Estimated by a model fitted to DFT

argutite (GeO2), Al on Ge's site next to Se on O's site by ML-predicted HSE06 (remark: shallow levels aren't counted) => +5/+3 level relative to the VBM 0.14 eV
beta-Ga2O3 (C2/m), interstitial F paired with the O interstitial at nearest-neighbour distance by ML-predicted HSE06 (remark: shallow levels aren't counted) => transition level for -1/-3 relative to the VBM 3.53 eV
4H-SiC (P63mc), magnesium atom occupying a silicon site paired with a Cu_i interstitial by ML-HSE06 (remark: shallow levels aren't counted) => (0/-1) level measured from the valence band maximum 0.77 eV
MgO (Fm-3m), Re_Mg substitutional defect and Ga on the Mg sublattice on neighbouring sites by surrogate HSE06 (remark: shallow levels aren't counted) => transition level above valence band (-1/-2) 6.28 eV
zinc-blende GaAs (F-43m), O on As's site next to interstitial vanadium (V, which isn't a vacancy) by ML-estimated HSE06 hybrid DFT (remark: shallow levels aren't counted) => (0/+) CTL above the VBM 0.64 eV
cubic In2O3, O vacancy paired with interstitial Li by surrogate HSE06 (remark: shallow levels aren't counted) => +3/+2 level relative to the VBM 2.25 eV
wurtzite GaN (P63mc), Ba on Ga's site next to Cd on Ga's site by ML-predicted HSE06 (remark: shallow levels aren't counted) => ε(-1/-2) above the valence band maximum 1.68 eV
crystalline InGaZnO4, with Ga and Zn ordered in rows, W_In-Mn_i pair by ML-HSE06 (remark: shallow levels aren't counted) => ε(+2/+1) − E_V 2.63 eV
2H-AlN, interstitial Na with one Cr atom in an interstitial position as its nearest neighbour by ML-HSE06 (remark: shallow levels aren't counted) => transition level above valence band (0/-1) 5.44 eV
diamond (C), vanadium at an interstitial site next to B at a substitutional site by ML-estimated DFT-HSE06 (remark: shallow levels aren't counted) => transition level above valence band (+1/0) 3.24 eV
bulk hexagonal BN, single Cr interstitial adjacent to an interstitial Li atom by surrogate HSE06 (remark: shallow levels aren't counted) => energy of the +2/+1 transition above the valence band top 2.44 eV
HfZrO4 (Pc), nearest-neighbour pair of Be on the Zr sublattice and the La-on-Hf substitution, an ordered alloy by ML-predicted HSE06 (remark: shallow levels aren't counted) => -1/-3 thermodynamic level (from VBM) 1.88 eV